compound & space group & system & theory & result \\
\hline
Ga$_7$Pt$_4$Sr$_3$ & No. 12 & - & ML-r2SCAN & calculated density 9.1 g/cm3 \\
Ba$_6$LaMn$_3$O$_{14}$(010) surface & No. 2 & from the bulk band edges & ML-HSE06 & electron affinity 1.35 eV \\
C$_8$H$_5$BrN$_2$S & No. 2 & - & ML-r2SCAN+rVV10 shifted to the HSE06 gap & maximum theoretical PV efficiency for a 0.5-micrometer-thick absorber (direct absorption only) 1.3 % \\
Ag$_7$Br$_{24}$Mg$_8$Zr & No. 12 & - & ML-r2SCAN & energy separation between the two highest valence bands 0.635 eV \\
Al$_2$F$_{12}$LiNa$_5$ & No. 148 & - & ML-r2SCAN & hole effective mass m$_h$* in the (001) plane 28.1 m_0 \\
CaYZrScAg12 & P-62m & - & ML-r2SCAN & heat of formation with spin-orbit effects included -0.17 eV atom⁻¹ \\
Al$_3$Ca$_2$Ga & No. 69 & - & ML-r2SCAN & interband ε$_2$ at 5 eV 5.22 \\
CsLiZnSe2 & Cmme & - & ML-r2SCAN+rVV10 shifted to the HSE06 gap & birefringence at 589 nm 0.065 \\